Ba3Si2Sn5Ge13 (P3m1)
functional: ML-DFT-r2SCAN
remark: without LO-TO splitting
highest zone-center phonon: 352 cm-1

K₄O₁₂PaTa₃ (Im3̄m, No. 229)
functional: ML-DFT-r2SCAN
remark: without LO-TO splitting
highest zone-center phonon: 855 cm-1

CuNd₂O₆Rb (Pmmm, No. 47)
functional: ML-DFT-r2SCAN
remark: without LO-TO splitting
highest zone-center phonon: 776 cm-1

Be₂Ce₃Ni₃O₁₅Sb₇ (P1̄, No. 2)
functional: ML-r2SCAN+U
remark: without LO-TO splitting
highest zone-center phonon: 946 cm-1

ZrFe10Si2Ni2Ru3 (P4/mmm)
functional: ML-DFT-r2SCAN
remark: without LO-TO splitting
highest zone-center phonon: 369 cm-1

Al₂CoSi₂ (C2/m, No. 12)
functional: ML-DFT-r2SCAN
remark: without LO-TO splitting
highest zone-center phonon: 441 cm-1

Cr₂O₈PbSe (Cmmm, No. 65)
functional: ML-r2SCAN+U
remark: without LO-TO splitting
highest zone-center phonon: 774 cm-1

Ca₂CoO₆Re (P2₁/c, No. 14)
functional: ML-PBEsol+U
remark: without LO-TO splitting
highest zone-center phonon: 775 cm-1

BFeN₂O₁₀V (Cc, No. 9)
functional: ML-r2SCAN+U
remark: without LO-TO splitting
highest zone-center phonon: 1545 cm-1

Nb₁₅Si₁₃Ti₂ (P6̄m2, No. 187)
functional: ML-DFT-r2SCAN
remark: without LO-TO splitting
highest zone-center phonon: 447 cm-1

Ga₆NbO₂₈Sr₆TaZr₄ (P2₁, No. 4)
functional: ML-DFT-HSE06
remark: without LO-TO splitting
highest zone-center phonon: 862 cm-1

MgY2S4 (Fd-3m)
functional: ML-DFT-r2SCAN
remark: without LO-TO splitting
highest zone-center phonon: 345 cm-1